crystal & symmetry & case & theory & result \\
\hline
TlYMnSe3 & P-1 & - & ML-HSE06 hybrid DFT & predicted band gap with spin-orbit coupling 2.31 eV \\
junction between Ge$_{0.875}$Si$_{0.125}$ and In$_{0.125}$Al$_{0.375}$Ga$_{0.5}$As$_{0.75}$Sb$_{0.25}$, coherently strained to (110)-oriented In$_{0.3125}$Al$_{0.6875}$As & - & - & ML-HSE06 with spin–orbit coupling & predicted second layer's gap 1.27 eV \\
Ga$_{2}$SbS$_{4}$ & P4/nnc, tetragonal & - & ML-HSE06 hybrid DFT & predicted least direct gap 3.19 eV \\
gold germanide Au$_{3}$Ge$_{2}$ & R$\bar{3}$m, rhombohedral & - & ML-r2SCAN meta-GGA & hydrostatic bulk modulus 105 GPa \\
MgHg3As16 & P1 & at 300 K & ML-r2SCAN meta-GGA & heat capacity weighted anharmonic linewidth percent of frequency 3.92 \\
Pnnm FeSe$_{2}$(010)/Cmc2$_{1}$ Ag$_{5}$SbS$_{4}$(010) stack & - & - & ML-r²SCAN+rVV10 with HSE06 band edges & conduction offset (film less substrate) 0.73 eV \\
Ga$_{2}$SeS$_{4}$ & I4/m, tetragonal & - & ML-r2SCAN meta-GGA & electron Frohlich coupling 0.99 \\
intermetallic Al$_{2}$AuPd & Cmcm, orthorhombic & - & ML-r2SCAN meta-GGA & sunlight absorbed by an opaque piece 34.8 % \\
intermetallic VMnCoRh & I$\bar{4}$m2, tetragonal & - & ML-r2SCAN meta-GGA & spin polarisation at Fermi level -18 % \\
DyPt4P3 & C2/m & - & ML-r2SCAN meta-GGA & permittivity at 633 nm (ε1) 3.9 \\
Ca$_{6}$Al$_{4}$Si$_{3}$Ge$_{3}$S$_{24}$ & P$\bar{1}$, triclinic & - & ML-r²SCAN with spin–orbit coupling & valence spin splitting 0.00 meV \\
Sc$_{4}$Ti$_{5}$Fe$_{2}$CN$_{6}$ & P$\bar{3}$m1, trigonal & - & ML-r2SCAN meta-GGA & unscreened plasma energy of free electrons 2.63 eV \\